{"formula": "Li2CdSiTe2Se2", "sg": "P1, No. 1", "xc": "ML-r2SCAN+rVV10", "crystallographic density Dx [g/cc]": 4.42}